Calculated results with some random noise added

approximate HSE run on SiGe in F-43m, Br migration by the interstitial mechanism, ordered zinc-blende, charge +1 (remark: At the highest saddle the closed shell isn't the lowest electronic state) finished: 3D migration energy barrier E_m = 2.33 eV
approximate HSE run on gallium mononitride (GaN), defect pair of indium on the gallium site and a hydrogen interstitial defect (In_Ga–H_i) finished: E_bind for neutral defects (> 0 is attractive) = 0.24 eV
approximate HSE run on sapphire (aluminum(III) oxide), defect pair of hafnium on the aluminum site and a hydrogen interstitial defect (Hf_Al–H_i) finished: E_bind for neutral defects (> 0 is attractive) = 3.85 eV
approximate HSE run on beta-Ga2O3 in C2/m, S on O's site next to a vacancy of Ga (remark: S_O–v_Ga can rearrange into a lower defect) finished: acceptor ionization energy (0/−) = 2.31 eV
approximate HSE run on 2H-tungsten(IV) selenide in P6_3/mmc, defect pair of tantalum on the tungsten site and a tungsten-site vacancy (Ta_W–V_W) finished: acceptor ionization energy (0/−) = 0.39 eV
approximate HSE run on C-type scandium sesquioxide, defect pair of nitrogen on the oxygen site and a scandium-site vacancy (N_O–V_Sc) finished: E_bind for (N_O-V_Sc)[4−] from N_O[−] + V_Sc[3−] (> 0 is attractive) = -1.61 eV
approximate HSE run on zinc monoxide (ZnO), defect pair of sodium on the zinc site and a hydrogen interstitial defect (Na_Zn–H_i) (remark: a level of Na_Zn may be missing) finished: E_bind for neutral defects (> 0 is attractive) = 3.43 eV
approximate HSE run on elemental silicon (Si), defect pair of substitutional gold and substitutional selenium (Au_Si–Se_Si) finished: trap level E_t − E_v (2+/+) = -0.3 eV
approximate r²SCAN run on BeO in P63mc, Ta migration by the interstitial mechanism, wurtzite, charge +2, unpaired electrons: 1 finished: ΔE_m for migration in the (0 0 1) plane = 1.69 eV
approximate HSE run on baddeleyite-type hafnium(IV) oxide, defect pair of carbon on the oxygen site and a fluorine interstitial defect (C_O–F_i) (remark: the host may rearrange around C_O–F_i(-1); C_O–F_i can rearrange into a lower defect) finished: acceptor ionization energy (0/−) = 3.83 eV
approximate r²SCAN run on zinc-blende BN in F-43m, vacancy-mediated Zn diffusion on the B sublattice, 4- charge state (remark: The guest and the vacancy have formal charges of one sign, so they may repel, and be kept together only by the definition) finished: 3D migration energy barrier E_m = 2.82 eV
approximate HSE run on quartz (silicon(IV) oxide) in P3_221, defect pair of boron on the silicon site and carbon on the silicon site (B_Si–C_Si) finished: E_bind for neutral defects (> 0 is attractive) = 0.6 eV
approximate HSE run on cadmium(II) telluride (CdTe), defect pair of indium on the cadmium site and a tellurium-site vacancy (In_Cd–V_Te) finished: trap level E_t − E_v (3+/+) = 0.25 eV
approximate HSE run on zircon (ZrSiO4), oxygen–zirconium divacancy (V_O–V_Zr) (remark: the host may rearrange around v_Zr(0)) finished: E_bind for neutral defects (> 0 is attractive) = 6.08 eV
approximate HSE run on InGaZnO4 in P2/m, F on O's site next to Li on Zn's site, an ordered alloy finished: E_bind for Fermi energy at the conduction band edge (> 0 is attractive) = 0.78 eV
approximate HSE run on rutile germanium(IV) oxide, defect pair of nitrogen on the oxygen site and nitrogen on the oxygen site (N_O–N_O) finished: E_bind for neutral defects (> 0 is attractive) = 0.29 eV